ML estimates (not calculations)

We ran ML-r2SCAN on orthorhombic Ni3Ir4Cu [Pnnm] and found that its plasmonic figure of merit −ε′/ε″ at 633 nm is 0.7.
We ran ML-r2SCAN on tetragonal Pd2RuO6 [P4_2/mnm] and found that its plasmonic figure of merit −ε′/ε″ at 633 nm is 0.0.
When hexagonal Sc6CuTe2 [P-62m] is calculated with ML-r2SCAN, the plasmonic figure of merit −ε′/ε″ at 633 nm is 0.1.
We ran ML-r2SCAN on tetragonal V5Mo4Co [P4/mmm] and found that its plasmonic figure of merit −ε′/ε″ at 633 nm is 0.1.